A fitted model's guesses for possibly hypothetical materials:

hexagonal YB$_{2}$(10$\bar{1}$1) on an orthorhombic HfGeTe$_{4}$(010) substrate by ML-r²SCAN+rVV10 (remark: this method failed a lab check) → work of separation 1.03 J/m²
β-(Al$_{0.75}$In$_{0.25}$)$_{2}$O$_{3}$/β-Al$_{0.5}$In$_{0.25}$Ga$_{1.25}$O$_{3}$ heterostructure (substrate: β-AlIn$_{0.5}$Ga$_{0.5}$O$_{3}$(010)) by an ML model of a dielectric-dependent hybrid with spin–orbit coupling (remark: this method failed a lab check) → hole barrier from the first layer into the second -0.36 eV
MoFe$_{2}$In$_{2}$Mg$_{4}$Ca$_{18}$ (Pmm2, orthorhombic) by ML-r2SCAN (remark: without LO-TO splitting) → highest zone-center phonon 260 cm-1
LiSrC3 (C2/m) by ML-r2SCAN → bulk modulus 61 GPa
mercuric bromide (R$\bar{3}$m, rhombohedral) by ML-r2SCAN → shear modulus 4.9 GPa
cubic GaP(110)/rhombohedral MgB$_{9}$N(0001) by ML-r²SCAN+rVV10 with HSE06 band edges → valence offset (film less substrate) 0.04 eV
Mg9Cd6Bi10O5 (Pmmm) by ML-r²SCAN+rVV10 → estimated band gap 0.00 eV
Er20Ni4Bi9Pb3 (P63/mcm) by ML-r2SCAN → formation energy -0.78 eV/atom
germanium-arsenic-tellurium-sulfur glass (16 at.% Ge, 32 at.% As, 26 at.% Te and 26 at.% S) by ML-r²SCAN+D3 (remark: a learned potential made the glass) → formation energy -0.01 eV/atom
W$_{4}$AgLuYKO$_{16}$ (C2/c, monoclinic) by ML-r2SCAN (remark: without LO-TO splitting) → highest zone-center phonon 940 cm-1
CrMg$_{3}$Se$_{4}$ (P$\bar{4}$m2, tetragonal) by ML-r²SCAN+rVV10 → estimated band gap 0.13 eV
monolayer BiOI/Sb(0001) by ML-r²SCAN+rVV10 with HSE06 band edges (remark: this method failed a lab check) → electron barrier -0.25 eV